Machine-learning estimates, not calculations

Formula; System; Method; Result
theta-aluminum(III) oxide; nearest-neighbor As_Al–Clᵢ pair; ML-estimated HSE06; pairing energy for Fermi energy at the conduction band edge (positive if bound) 0.01 eV
4H-carborundum; nearest-neighbor F_C–Cuᵢ pair; ML-HSE06; pairing energy for F_C⁺¹ + Cuᵢ⁰ → (F_C–Cuᵢ)⁺¹ (positive if bound) 1.68 eV